Estimates, from a fitted model

For each compound: ML-estimated band gap [eV]; ML-estimated static dielectric constant; ML-estimated isotropic shear modulus [GPa]
zirconium titanium tin selenide (Zr0.06Ti0.94SnSe3) is 0.63, 44.2, 18.5
praseodymium manganese oxide (Pr2Mn2O7) is 1.56, 18.5, 89
FeNiS0.8O1.2 is 1.31, 12.9, 42.3
K2Ga2Co2Cu5O12 is 1.85, 9.3, 34.8
Ba3Ga4O8.7S0.3 is 4.22, 11.8, 32.4
Ag3SeH is 0.99, 19.5, 15.0
cesium ytterbium zinc oxide (CsYbZnO3) (space group Cmcm) is 3.65, 14.4, 34.4
P2S6SbTl is 2.30, 20.2, 11.1
YbNdS3 is 1.79, 19.3, 35.8
I0.98Br0.02N is 1.92, 6.5, 5.8
potassium dysprosium chloride (K3DyCl6) is 6.35, 6.1, 8.5
samarium iron oxide (SmFe2O4) is 0.49, 21.0, 52
CrSe0.75S0.25Br is 1.24, 9.3, 17.6
P2RbS6Sb is 2.85, 13.0, 9.8
RbPr0.8La0.2S2 is 3.48, 11.6, 23.9
Cs2Ta0.01Nb0.99AgS4 is 2.64, 7.4, 7.7
B2Hf6N8S3 is 2.65, 18.3, 76
cesium rubidium gold iodide (Cs0.15Rb0.85AuI3) is 1.10, 10.2, 5.8
potassium copper sulfide (KCuS) is 2.06, 8.5, 17.0
Nd3S3Te is 1.62, 17.7, 32.3
Na2As0.6P0.4H5O6 is 5.59, 6.1, 16.5
C6H4N4Br0.1S0.9 is 2.76, 4.07, 5.0
sodium yttrium selenide (NaYSe2) is 3.23, 12.3, 26.3
Tl2SnHgN4 is 0.60, 19.0, 40.3